Properties predicted by machine learning for known or invented materials

ML-r2SCAN0 run on ordered Si0.75SnGe0.25SO3 in I4_1/a finished: formation energy per atom = -1.95 eV per atom
ML-r2SCAN with HSE06's shift run on amorphous As16W11Se73 (remark: a learned potential made the glass; this method failed a lab check) finished: estimated Tauc gap energy E_T = 1.49 eV
ML-r2SCAN+rVV10 with HSE06 band edges run on 1L ZrS3 contacted by NiSi2(110) (remark: this method failed a lab check) finished: electron injection barrier = 0.10 eV
ML-r2SCAN meta-GGA run on Bi2CdS4 in C2/m, at 300 K finished: lattice thermal conductivity κ_pure of isotopically pure material = 1.43 W/(m K)
ML-r2SCAN meta-GGA run on Zn2PCl in Pna21 finished: bulk modulus B_0 = 38.8 GPa
ML-r2SCAN meta-GGA run on TaReB4 in Pmma, (101) facet finished: work function = 4.52 eV
ML-r2SCAN, quasi-harmonic to first order run on Ho3GeSi4 in P-62c finished: α_V/3 at 300 K (r2SCAN) = 11.3 ppm/°C
ML-r2SCAN+rVV10 run on Rb2Cu2PuSe4 in C2/m finished: estimated bandgap = 0.06 eV
ML-r2SCAN meta-GGA run on BaCoPdMgSn in P4/nmm, (103) facet finished: surface energy σ = 0.73 J/m2
ML-r2SCAN meta-GGA run on Mn16CrRu4Cl3 in C2, (112) facet finished: surface energy σ = 1.29 J/m2
ML-r2SCAN+rVV10 run on Ga3Te2S2 in P312 (remark: without LO-TO splitting) finished: maximum zone-center phonon frequency (no LO-TO splitting) = 362 cm^-1
ML-r2SCAN meta-GGA run on SiO2/HfO2 (amorphous, oxide dipole layer with Ge/Mo = 75/25) (remark: a learned potential made the glass; this method failed a lab check; the HfO2 is largely crystalline) finished: threshold voltage shift ΔV_th = -0.145 V
ML-r2SCAN with HSE06 band edges run on CrB on Si(111), with segregated Sb (remark: this method failed a lab check) finished: electron injection barrier = 0.37 eV
ML-r2SCAN+rVV10 with HSE06 band edges run on P4/mmm TlAlF4(001) on I-42d CuGaS2(110) finished: E_v(TlAlF4) - E_v(CuGaS2) = -1.31 eV
ML-r2SCAN meta-GGA run on GeB2S4 in Cccm, (191) surface finished: IP = 5.91 eV
ML-r2SCAN+rVV10 run on Gd5Au2N2 in Ima2 finished: plasma frequency = 1.98 eV